At the ML model of a dielectric-dependent hybrid with spin–orbit coupling level, β-In₀.₅Ga₁.₅O₃/β-Al₁.₂₅In₀.₂₅Ga₀.₅O₃, pseudomorphic on β-Al₀.₂₅Ga₁.₇₅O₃(010) (remark: this method failed a lab check) shows a valence band offset ΔE_v (positive if lower in β-Al₁.₂₅In₀.₂₅Ga₀.₅O₃) of 0.2 eV. According to an ML model of a dielectric-dependent hybrid with spin–orbit coupling, BiAl₀.₇₅Sc₀.₂₅O₃/lanthanum aluminate, pseudomorphic on LaAl₀.₅Sc₀.₅O₃(001) (remark: this method failed a lab check) has a valence band offset ΔE_v (positive if lower in LaAlO₃) of 0.8 eV. At the ML model of a dielectric-dependent hybrid with spin–orbit coupling level, β-Al₀.₇₅In₀.₂₅GaO₃/β-Al₀.₅In₀.₅GaO₃, pseudomorphic on β-Ga₂O₃(001) (remark: this method failed a lab check) shows a valence band offset ΔE_v (positive if lower in β-Al₀.₅In₀.₅GaO₃) of -0.3 eV. According to an ML model of a dielectric-dependent hybrid with spin–orbit coupling, sodium tantalate/PbTi₀.₇₅Sn₀.₂₅O₃, pseudomorphic on La₀.₅Bi₀.₅Al₀.₂₅Sc₀.₇₅O₃(001) (remark: this method failed a lab check) has a valence band offset ΔE_v (positive if lower in PbTi₀.₇₅Sn₀.₂₅O₃) of -1.1 eV. At the ML model of a dielectric-dependent hybrid with spin–orbit coupling level, Ba₀.₅Pb₀.₅Hf₀.₂₅Sn₀.₇₅O₃/Ba₀.₅Pb₀.₅SnO₃, pseudomorphic on SrTiO₃(001) (remark: this method failed a lab check) shows a valence band offset ΔE_v (positive if lower in Ba₀.₅Pb₀.₅SnO₃) of 0.1 eV. According to an ML model of a dielectric-dependent hybrid with spin–orbit coupling, lanthanum indate/KTa₀.₇₅Sb₀.₂₅O₃, pseudomorphic on KTaO₃(001) (remark: this method failed a lab check) has a valence band offset ΔE_v (positive if lower in KTa₀.₇₅Sb₀.₂₅O₃) of 0.5 eV. At the ML model of a dielectric-dependent hybrid with spin–orbit coupling level, Ba₀.₅Pb₀.₅SnO₃/SrSn₀.₅Ti₀.₅O₃, pseudomorphic on SrSnO₃(001) (remark: this method failed a lab check) shows a valence band offset ΔE_v (positive if lower in SrSn₀.₅Ti₀.₅O₃) of 0.3 eV. According to an ML model of a dielectric-dependent hybrid with spin–orbit coupling, KTa₀.₂₅Sb₀.₇₅O₃/yttrium scandate, pseudomorphic on CaHfO₃(001) (remark: this method failed a lab check) has a valence band offset ΔE_v (positive if lower in YScO₃) of -0.6 eV. At the ML model of a dielectric-dependent hybrid with spin–orbit coupling level, β-Al₁.₅In₀.₅O₃/β-AlGaO₃, pseudomorphic on β-Al₀.₅Ga₁.₅O₃(010) (remark: this method failed a lab check) shows a valence band offset ΔE_v (positive if lower in β-AlGaO₃) of -0.2 eV. According to an ML model of a dielectric-dependent hybrid with spin–orbit coupling, Y₀.₅Bi₀.₅GaO₃/calcium zirconate, pseudomorphic on NdScO₃(001) (remark: this method failed a lab check) has a valence band offset ΔE_v (positive if lower in CaZrO₃) of 1.3 eV. At the ML model of a dielectric-dependent hybrid with spin–orbit coupling level, Ba₀.₅Sr₀.₅TiO₃/potassium tantalate, pseudomorphic on SrTiO₃(001) (remark: this method failed a lab check) shows a valence band offset ΔE_v (positive if lower in KTaO₃) of 0.5 eV. At the ML model of a dielectric-dependent hybrid with spin–orbit coupling level, β-Al₁.₂₅In₀.₅Ga₀.₂₅O₃/β-Al₁.₂₅Ga₀.₇₅O₃, pseudomorphic on β-Al₀.₇₅Ga₁.₂₅O₃(001) (remark: this method failed a lab check) shows a valence band offset ΔE_v (positive if lower in β-Al₁.₂₅Ga₀.₇₅O₃) of 0.2 eV. According to an ML model of a dielectric-dependent hybrid with spin–orbit coupling, β-In0.25Ga1.75O3/β-Al1.25Ga0.75O3 on β-AlGaO3(001) (remark: this method failed a lab check) has a valence band offset ΔE_v (positive if lower in β-Al₁.₂₅Ga₀.₇₅O₃) of 0.3 eV. At the ML model of a dielectric-dependent hybrid with spin–orbit coupling level, KTa0.5Nb0.5O3/Ba0.5Sr0.5TiO3 on GdScO3(001) (remark: this method failed a lab check) shows a valence band offset ΔE_v (positive if lower in Ba₀.₅Sr₀.₅TiO₃) of -0.3 eV. According to an ML model of a dielectric-dependent hybrid with spin–orbit coupling, strontium titanate/K₀.₅Na₀.₅SbO₃, pseudomorphic on LaScO₃(001) (remark: this method failed a lab check) has a valence band offset ΔE_v (positive if lower in K₀.₅Na₀.₅SbO₃) of 0.7 eV. At the ML model of a dielectric-dependent hybrid with spin–orbit coupling level, potassium niobate/lead zirconate, pseudomorphic on SrSnO₃(001) (remark: this method failed a lab check) shows a valence band offset ΔE_v (positive if lower in PbZrO₃) of -0.7 eV. According to an ML model of a dielectric-dependent hybrid with spin–orbit coupling, Y₀.₅Bi₀.₅ScO₃/PbZr₀.₂₅Ge₀.₇₅O₃, pseudomorphic on SrTiO₃(001) (remark: this method failed a lab check) has a valence band offset ΔE_v (positive if lower in PbZr₀.₂₅Ge₀.₇₅O₃) of 0.3 eV. According to an ML model of a dielectric-dependent hybrid with spin–orbit coupling, calcium stannate/bismuth indate, pseudomorphic on KNb₀.₇₅Sb₀.₂₅O₃(001) (remark: this method failed a lab check) has a valence band offset ΔE_v (positive if lower in BiInO₃) of -1.6 eV. At the ML model of a dielectric-dependent hybrid with spin–orbit coupling level, β-Al0.5In0.25Ga1.25O3/β-Al1.25In0.5Ga0.25O3 on β-Al0.5In0.25Ga1.25O3(001) (remark: this method failed a lab check) shows a valence band offset ΔE_v (positive if lower in β-Al₁.₂₅In₀.₅Ga₀.₂₅O₃) of 0.2 eV. According to an ML model of a dielectric-dependent hybrid with spin–orbit coupling, NaNb₀.₂₅Sb₀.₇₅O₃/LaGa₀.₂₅Sc₀.₇₅O₃, pseudomorphic on La₀.₅Y₀.₅ScO₃(001) (remark: this method failed a lab check) has a valence band offset ΔE_v (positive if lower in LaGa₀.₂₅Sc₀.₇₅O₃) of -0.4 eV. At the ML model of a dielectric-dependent hybrid with spin–orbit coupling level, β-In₀.₅Ga₁.₅O₃/β-Ga₂O₃, pseudomorphic on β-Al₁.₅In₀.₅O₃(010) (remark: this method failed a lab check) shows a valence band offset ΔE_v (positive if lower in β-Ga₂O₃) of 0.1 eV. At the ML model of a dielectric-dependent hybrid with spin–orbit coupling level, β-AlIn₀.₂₅Ga₀.₇₅O₃/β-Al₀.₅In₀.₂₅Ga₁.₂₅O₃, pseudomorphic on β-Al₁.₂₅Ga₀.₇₅O₃(010) (remark: this method failed a lab check) shows a valence band offset ΔE_v (positive if lower in β-Al₀.₅In₀.₂₅Ga₁.₂₅O₃) of -0.2 eV. At the ML model of a dielectric-dependent hybrid with spin–orbit coupling level, La0.5Bi0.5Al0.25Sc0.75O3/Ba0.5Ca0.5HfO3 on CaSnO3(001) (remark: this method failed a lab check) shows a valence band offset ΔE_v (positive if lower in Ba₀.₅Ca₀.₅HfO₃) of 1.3 eV. According to an ML model of a dielectric-dependent hybrid with spin–orbit coupling, K₀.₅Ag₀.₅NbO₃/silver niobate, pseudomorphic on KTa₀.₅Nb₀.₅O₃(001) (remark: this method failed a lab check) has a valence band offset ΔE_v (positive if lower in AgNbO₃) of -0.4 eV.